These calculated values have been blurred a little, so none is exact.

In the approximate HSE06 description of a P–vacancy defect pair (P_N–V_N) in hexagonal gallium(III) nitride, the metastable (2+/+) level relative to the valence band maximum is about 0.92 eV.
Going by approximate r2SCAN, the relative energy of the interface interstitial (main interface site as zero) for AlN on GaN(0001) with H incorporated interstitially at the interface (2.85×10¹⁴/cm²) should be about -0.02 eV.
For GaN/In0.25Al0.375Ga0.375N (substrate: GaN(0001)), the CBM of In0.25Al0.375Ga0.375N relative to GaN expected from approximate HSE06+SOC is -0.01 eV.
With exchange and correlation described by approximate r2SCAN+rVV10 with HSE06 band edges, the hole barrier height for a hexagonal Ta4AlC3(0001)/tetragonal TlInSe2(100) stack (remark: this method failed a lab check: a barrier's change between two metals on one substrate) is 0.71 eV.
For indium replacing silicon at site 1 (surrounded by 2 Ge and 2 Si) in atomic layer 3 of sample 3 of an amorphous Ti0.50(Si,Ge)0.50 contact on Si0.5Ge0.5, approximate r2SCAN (VASP, relaxed) gives the change in electron barrier height (ΔΦB,n) as 0.14 eV.
The approximate r2SCAN result for the migration barrier for 3D diffusion of Hf migration by the interstitial mechanism in GaP (F-43m, zinc-blende, charge +4) is about 1.87 eV.
The approximate HSE06+SOC number for the VBM of GaSb relative to In0.75Ga0.25As0.375Sb0.625 of GaSb/In0.75Ga0.25As0.375Sb0.625 (substrate: GaSb(110)) is about 0.10 eV.
Using approximate r2SCAN, we find that the binding energy of the solute-vacancy pair (positive when bound) for Ru migration by the vacancy mechanism in Au (Fm-3m, fcc, on Au's site, paired with a vacancy of Au) is 0.0 eV.
For reference, the approximate r2SCAN segregation energy from bulk Ge for the Li interstitial at the interface between Ge and the Si(110) substrate (1.59×10¹⁴/cm²) is 0.0 eV.
The predicted segregation energy from bulk In0.25Ga0.75As for Sn incorporated on Ga or In sites at the In0.25Ga0.75As/GaAs(001) heterojunction interface (0.78×10¹⁴/cm²), using approximate r2SCAN, is about 0.08 eV.
Modelling a S–H defect pair (S_C–H_i) in 4H-silicon carbide with approximate HSE06, one finds that the Eb (positive means attraction) for neutral pair from neutral constituents is about 2.8 eV.
Entry for Al0.25Ga0.75N/In0.0625Al0.875Ga0.0625N (substrate: GaN(0001)) (remark: this method failed a lab check: barrier for holes): approximate HSE06+SOC VBM of Al0.25Ga0.75N relative to In0.0625Al0.875Ga0.0625N = 0.36 eV.
Within approximate HSE06, the Eb (positive means attraction) for (Pt_Si–Sb_Si) (q = +1) from Pt_Si (q = 0) + Sb_Si (q = +1) for Pt on Si's site next to Sb on Si's site in diamond cubic Si (Fd-3m) comes to about -0.25 eV.
For interstitial vanadium diffusion in germania (GeO2) (P4_2/mnm, rutile, triply positive, unpaired electrons: 2), the approximate r2SCAN E_mig along [0 0 1] is about 0.39 eV.
With approximate HSE06, the Eb (positive means attraction) for neutral pair from neutral constituents for a B–H defect pair (B_Si–H_i) in zinc-blende silicon carbide is 4.46 eV.
Approximate r2SCAN+rVV10 with HSE06 band edges | Mo0.75W0.25Se2 on MoSTe | CBM of Mo0.75W0.25Se2 relative to MoSTe | -0.9 eV
The approximate HSE06+SOC change in electron barrier height (ΔΦB,n) for wide sample 3 of an amorphous Ti0.50Si0.50 contact on Si with Al at interstitial site 1 of the film (neighbours: 2 Ti, 6 Si) is 0.0 eV.
